Within ML-r2SCAN+rVV10, Se2TeY2 (space group Immm) is found to have a hole effective mass m_h* of 0.53 mₑ.

Nb65Cu26Hf9 metallic glass was studied in ML-r²SCAN (remark: a learned potential made the glass), where its ρ equals 9.01 g/cm³.

Ge(110) covered by MoSi2 was studied in ML-r2SCAN with HSE06 band edges (remark: this method failed a lab check), where its Schottky barrier height for electrons equals 0.58 eV.

Cu diffusing interstitially in CuNiTe2 (space group P-3m1) (path: the easiest) was studied in ML-r2SCAN on a learned potential's paths, where its migration barrier equals 0.23 eV.

Within ML-r²SCAN, a-Si0.9Al0.1O1.418N0.355 (remark: a learned potential made the glass) is found to have a predicted E_g including tail states of 4.09 eV.

CdO2Rb2 (space group Pbcn) was studied in ML-r²SCAN, where its average lattice thermal conductivity κ_L at 300 K without isotope scattering (Boltzmann transport equation, r2SCAN) equals 1.18 W/mK.

Zn5C2N6 (space group C222) was studied in ML-HSE, where its predicted VBM–CBM gap equals 3.01 eV.

the junction between β-Al1.25In0.5Ga0.25O3 and β-(Al0.25Ga0.75)2O3 grown on β-Al1.5Ga0.5O3(001) was studied in an ML model of a dielectric-dependent hybrid + SOC (remark: this method failed a lab check), where its ΔE_v (β-Al1.25In0.5Ga0.25O3 relative to β-Al0.5Ga1.5O3) equals 0.01 eV.